Os2Si3 in Pbcn, aluminum-on-silicon substitution | ML-DD-RSH-CAM (remark: further charges may be stable) | ε(0/-) − Ev: 0.00 eV
HfSn in Cmcm, (010) surface | ML-DFT-r2SCAN | surface formation energy: 0.81 J/m²
InAlP (In fraction 0.6875)/In0.9375Al0.0625As0.75P0.25 heterojunction grown on InP(001) | ML-HSE06 + spin-orbit coupling (remark: this method failed a lab check) | valence band offset of In0.6875Al0.3125P with respect to In0.9375Al0.0625As0.75P0.25: -0.45 eV
LiTlCdGeF10 in P1, antisite cadmium on the germanium sublattice, at the chemical potential limit most favorable to the defect | ML-r2SCAN with HSE06 band edges (remark: further charges may be stable) | formation energy ΔEf with the Fermi level at the center of the bandgap: 3.54 eV
WO(P2O7) in C2/m, nitrogen-on-oxygen substitution | ML-DFT-HSE06 (remark: further charges may be stable) | ε(+/0) − Ev: 0.59 eV
In0.25Al0.5625Ga0.1875As/GaAs heterojunction grown on GaAs(001) | ML-HSE06 + spin-orbit coupling (remark: this method failed a lab check) | valence band offset of In0.25Al0.5625Ga0.1875As with respect to GaAs: -0.22 eV
Bi2CuInO6 in P2/m, copper self-interstitial | ML-DFT-HSE06 (remark: further charges may be stable) | ε(+/0) − Ev: 1.32 eV
a-P0.7Ta0.3O2.5/4H-SiC insulator-semiconductor interface | ML-r2SCAN with hybrid band edges (remark: a learned potential made the glass; this method failed a lab check) | conduction band discontinuity (P0.7Ta0.3O2.5 relative to 4H-SiC): 2.54 eV
TiTaNi in Fmmm | ML-DFT-r2SCAN | plasma energy: 3.13 eV
Be5S3Se2 in I-4m2, neutral Be vacancy, Be-rich | ML-DFT-r2SCAN | energy of formation: 4.11 eV
amorphous SiO2/HfO2 with an oxide layer of 75% Rb and 25% C | ML-DFT-r2SCAN (remark: a learned potential made the glass; this method failed a lab check; the HfO2 is largely crystalline) | threshold voltage shift: -1.849 V
CeTm3S6 in P21/m | ML-DFT-r2SCAN | hole effective mass mp*: 15.7 m₀